Approximate values from a learned model for known or invented materials (not simulated directly)

## (11-20) K2BaAu3 surface (#191)
ML-PBEsol results
electron work function: 2.45 eV

## Sc3SnP (#221)
ML-PBEsol results
bulk modulus B0: 86 GPa

## Bi2CrSbS6 (#11), neutral vacant Sb site (VSb), antimony-rich environment
ML-r²SCAN results
formation energy: 2.05 eV

## Ag2ZrSi (Cm)
ML-PBEsol results
electrical resistivity at 300 K: 37.5 μΩ-cm

## amorphous germanium-tellurium-selenium (36 at.% Ge, 13 at.% Te and 51 at.% Se)
ML-r²SCAN+rVV10 results
remark: a learned potential made the glass
density ρ: 4.54 g/cm³

## Cu3Cr/a-SiO2
ML-r²SCAN results
remark: a learned potential made the glass; this method failed a lab check
EWF: 4.07 eV

## Si0.65625Ge0.21875Sn0.125/Ge0.5625Si0.4375 heterostructure, coherently strained to (110)-oriented MgS
ML-HSE06 + SOC results
remark: this method failed a lab check
hole barrier from Si0.65625Ge0.21875Sn0.125 into Si0.4375Ge0.5625: 0.06 eV

## AlP/Al0.25Ga0.75As0.8125Sb0.1875 heterostructure, coherently strained to (110)-oriented GaP0.875Sb0.125
ML-HSE06 + SOC results
remark: this method failed a lab check
electron barrier from AlP into Al0.25Ga0.75As0.8125Sb0.1875: 0.30 eV

## KLaSiO4 (Pnma)
ML-r²SCAN results
bulk modulus B0: 81 GPa

## O dissolved in Al at 900 K
ML-r²SCAN results
grain-boundary segregation free energy ΔG_seg: -0.29 eV

## CuAs2F12 (P-1), (100) surface, from the bulk band edges
ML-HSE06 results
E_vac − E_VBM: 11.42 eV

## Sr2ZnS3 (#62), substitutional Fe on the Zn site (FeZn)
ML-r²SCAN with HSE06 band edges results
remark: further charges may be stable
ε(+/0) − Ev: 1.31 eV

## P-3m1 Sc2C(01-11) on P-3m1 BaMg2P2(0001)
ML-r²SCAN+rVV10 with HSE06 band edges results
remark: this method failed a lab check
n-type barrier height: 0.04 eV

## (0001) Ru4Pm2TlZn surface (#166)
ML-r²SCAN results
surface energy per unit area: 1.22 J m-2

## CoAl3O6 (#155)
ML-HSE06 results
total (electronic + ionic) dielectric constant: 9.5

## Mo3Ge2 (#127)
ML-r²SCAN results
modulus of elasticity in shear: 90 GPa

## (001) Cd2TiSn2O8 surface (#12)
ML-r²SCAN results
surface energy per unit area: 0.82 J m-2

## Sn(100)/AlN(11−20) interface
ML-r²SCAN+rVV10 with HSE06 band edges results
n-type barrier height: 2.65 eV

## Cd0.3125Zn0.6875Se/Zn0.5625Mg0.4375S0.8125Se0.1875 heterostructure, coherently strained to (001)-oriented GaAs
ML-HSE06 + SOC results
remark: this method failed a lab check
hole barrier from Zn0.6875Cd0.3125Se into Zn0.5625Mg0.4375S0.8125Se0.1875: 0.86 eV

## In3Ti/a-Al2O3
ML-r²SCAN results
remark: a learned potential made the glass; this method failed a lab check
EWF: 4.05 eV

## amorphous cobalt-nickel-copper-silicon (23 at.% Co, 23 at.% Ni, 4 at.% Cu and 50 at.% Si)
ML-r²SCAN results
remark: a learned potential made the glass
formation energy: -0.23 eV atom⁻¹

## IrPd3 (#221), neutral vacant Ir site (VIr), iridium-rich environment
ML-r²SCAN results
formation energy: 0.51 eV

## amorphous Sc31.1Mg16.7O29.7N22.4
ML-r²SCAN with HSE06's shift results
remark: a learned potential made the glass; this method failed a lab check
predicted Tauc gap: 3.39 eV

## Sc2Mn4Al5Rh5 (#13)
ML-r²SCAN results
E_form: -0.74 eV atom⁻¹

## Tl14TeRuSe22 (#99)
ML-r²SCAN results
bulk modulus B0: 23.7 GPa

## Ru2CsTe (P-6m2)
ML-r²SCAN results
ħω_p: 3.78 eV

## amorphous Si67Hf33 oxide
ML-r²SCAN+rVV10 results
remark: a learned potential made the glass
density ρ: 4.25 g/cm³

## (11-20) YMnSbO6 surface (#149), from the bulk band edges
ML-r²SCAN+U results
E_vac − E_VBM: 7.70 eV

## In7(PO4)6 (P-1), (001) surface, from the bulk band edges
ML-r²SCAN+U results
E_vac − E_VBM: 5.71 eV

## TlCaMnCl5 (#15)
ML-HSE06 results
predicted energy gap: 5.38 eV

## amorphous silicon-arsenic (63 at.% Si and 37 at.% As)
ML-r²SCAN+rVV10 results
remark: a learned potential made the glass
Young's modulus of elasticity: 72 GPa

## BaYScS4 (#2)
ML-r²SCAN+rVV10 results
hole effective mass mh*: 0.88 m₀